SrCaZnSb2 [Cmc2_1], evaluated at temperature T = 300 K / ML-r2SCAN+rVV10 / wavenumber below which vibrational modes carry 50% of the heat current 42 1/cm
Ge2MoCo3 [R-3m] / ML-DFT-r2SCAN / maximum spin moment within an atomic sphere 1.1 Bohr magnetons
Y2ScAg3 [P4/mmm] / ML-DFT-r2SCAN / absorption cross section per unit volume of a small sphere in water from 700 to 1350 nm 7.9 μm²/μm³
Zr5Si3Ni7Sb7As2 [P1] / ML-DFT-r2SCAN / atomization energy per atom with SOC 4.7 eV/atom
FeRuIrIn [F-43m] / ML-DFT-r2SCAN / reflectance trough wavelength 529 nm
Rh3PdCa2 [Pmc21] / ML-DFT-r2SCAN / reflectance at 550 nm 60 %
Mg2Be3HgTe6 [I-43m], Te on the Hg site (TeHg), growth conditions most conducive to defect formation / ML-r2SCAN+rVV10 with HSE06 band edges (remark: further charges may be stable) / formation energy in the +2 charge state with the Fermi level at the valence band maximum 0.8 eV